Estimates for ideal, clean interfaces

With estimated r2SCAN+rVV10, we obtain for Fm-3m PtSn2(110) on P63/mmc AlTi4N3(0001) a work of separation of 3.3 J/m2.

With estimated r2SCAN+rVV10, we obtain for cubic SrPd$_2$(100) deposited on α-Al(100) a work of separation of 3.2 J/m2.

With estimated r2SCAN+rVV10, we obtain for fluorite-type PrH$_2$(111) deposited on rutile IrO$_2$(101) a work of separation of 3.8 J/m2.

With estimated r2SCAN+rVV10, we obtain for tetragonal HfO$_2$(100) deposited on scheelite CaWO$_4$(001) a work of separation of 0.9 J/m2.

Calculations on L12 Ni$_3$Si(110) deposited on CrB-type TaB(010) with estimated r2SCAN+rVV10 yield a work of separation of 5.4 J/m2.

Calculations on antifluorite K$_2$Te(110) deposited on hexagonal WSe$_2$(0001) with estimated r2SCAN+rVV10 yield a work of separation of 0.3 J/m2.

With estimated r2SCAN+rVV10, we obtain for Ti-terminated PbTiO$_3$(100) with a Zr(0001) overlayer (remark: this method failed a lab check: a work of adhesion's change between two substrates) a work of separation of 3.2 J/m2.

With estimated r2SCAN+rVV10, we obtain for L12 ScRh$_3$(111) deposited on InSe(0001) [P-6m2] (remark: this method failed a lab check: work of separation) a work of separation of 1.2 J/m2.

Calculations on kagome CoSn(20-21) deposited on orthorhombic CuTe(001) with estimated r2SCAN+rVV10 yield a work of separation of 0.7 J/m2.

With estimated r2SCAN+rVV10, we obtain for orthorhombic Cr$_3$C$_2$(001) deposited on kesterite Cu$_2$ZnSnS$_4$(100) (remark: this method failed a lab check: work of separation) a work of separation of 2.5 J/m2.

Calculations on CaMoO$_4$(112) with an Al$_3$Sc(111) overlayer with estimated r2SCAN+rVV10 (remark: this method failed a lab check: a work of adhesion's change between two substrates) yield a work of separation of 0.9 J/m2.

Calculations on hexagonal NiSb(10-11) deposited on fcc Rh(111) with estimated r2SCAN+rVV10 yield a work of separation of 3.1 J/m2.